Estimated by a model fitted to DFT

The Cr–Sc complex (Cr(i)–Sc(Hf)) in HfZrO4 in Pc, #7 (compositionally ordered alloy) was studied in ML-HSE (remark: shallow levels aren't counted), where its E(+/0) - E_VBM equals 3.13 eV. Within ML-predicted HSE, the Se–Ga complex (Se(Si)–Ga(Si)) in Si (remark: shallow levels aren't counted) is found to have an E(+/0) - E_VBM of 0.97 eV. The Ta–B complex (Ta(Hf)–B(Hf)) in monoclinic HfO2 in P2_1/c, #14 was studied in surrogate HSE (remark: shallow levels aren't counted), where its E(2−/3−) - E_VBM equals 5.41 eV. The Re–Ge complex (Re(Zr)–Ge(Zr)) in monoclinic ZrO2 was studied in ML-predicted HSE (remark: shallow levels aren't counted), where its E(2−/3−) - E_VBM equals 5.01 eV. Within ML-HSE, the Zn–vacancy pair (V(C)–Zn(C)) in cubic diamond (C) (remark: shallow levels aren't counted) is found to have an acceptor ionization energy (0/−) of 1.86 eV. The Li–In complex (Li(Ga)–In(Ga)) in monoclinic Ga2O3 was studied in estimated HSE (remark: shallow levels aren't counted), where its E(+/0) - E_VBM equals 1.05 eV. Within ML-predicted HSE, the Hf–Ca complex (Hf(La)–Ca(La)) in hexagonal La2O3 in P-3m1, #164 (remark: shallow levels aren't counted) is found to have an E(0/2−) - E_VBM of 4.96 eV. Within ML-HSE, the Cr–Ta complex (Cr(i)–Ta(Ga)) in GaAs (remark: shallow levels aren't counted) is found to have an E(2+/+) - E_VBM of 0.58 eV. The Hf–Ga complex (Hf(Ti)–Ga(Sr)) in tetragonal SrTiO3 in I4/mcm, #140 was studied in ML-HSE (remark: shallow levels aren't counted), where its E(+/−) - E_VBM equals 3.18 eV. Within ML-estimated HSE, interstitial H next to interstitial Li in wurtzite ZnO in P63mc (remark: shallow levels aren't counted) is found to have an E(2+/0) - E_VBM of 2.52 eV. The Sc–Mg complex (Sc(Si)–Mg(Si)) in alpha-quartz SiO2 was studied in ML-predicted HSE (remark: shallow levels aren't counted), where its E(+/0) - E_VBM equals 0.46 eV. Within ML-HSE, the Cu–Si complex (Cu(i)–Si(O)) in rutile SnO2 (remark: shallow levels aren't counted) is found to have an E(5+/3+) - E_VBM of 1.06 eV. Within surrogate HSE, the Sn–P complex (Sn(Si)–P(Si)) in zircon-type HfSiO4 (remark: shallow levels aren't counted) is found to have an E(+/−) - E_VBM of 5.39 eV. Cl on Se's site next to Ta on Zn's site in zinc-blende ZnSe in F-43m was studied in ML-HSE (remark: shallow levels aren't counted), where its E(+/0) - E_VBM equals 1.81 eV. The Cl–As complex (Cl(N)–As(Ga)) in GaN was studied in ML-predicted HSE (remark: shallow levels aren't counted), where its E(2+/0) - E_VBM equals 2.91 eV. The Re–Lu complex (Re(In)–Lu(In)) in InP was studied in estimated HSE (remark: shallow levels aren't counted), where its E(2+/+) - E_VBM equals 0.59 eV. The Y–Si complex (Y(B)–Si(B)) in h-BN in P6_3/mmc, #194 was studied in ML-predicted HSE (remark: shallow levels aren't counted), where its acceptor ionization energy (0/−) equals 3.79 eV. Within ML-HSE, B on C's site next to interstitial Fe in 3C-SiC in F-43m (remark: shallow levels aren't counted) is found to have an E(3+/2+) - E_VBM of 0.04 eV. The Ga–Fe complex (Ga(Al)–Fe(Al)) in α-Al2O3 in R-3c, #167 was studied in estimated HSE (remark: shallow levels aren't counted), where its acceptor ionization energy (0/−) equals 4.24 eV. The Sr–Sn complex (Sr(In)–Sn(In)) in bixbyite In2O3 in Ia-3, #206 was studied in ML-HSE (remark: shallow levels aren't counted), where its E(+/0) - E_VBM equals 0.37 eV. The Li–Fe complex (Li(i)–Fe(i)) in zinc-blende SiGe (compositionally ordered alloy) was studied in surrogate HSE (remark: shallow levels aren't counted), where its E(2+/+) - E_VBM equals 0.18 eV. Cd on B's site next to Mg on B's site in cubic BAs in F-43m was studied in surrogate HSE (remark: shallow levels aren't counted), where its acceptor ionization energy (0/−) equals 0.47 eV.